ML estimates for materials that may not exist (not first-principles results).

When Ba₅As₃H [P6₃/mcm, no. 193] is calculated with ML-r²SCAN+rVV10, the predicted band-gap energy is 0.91 eV.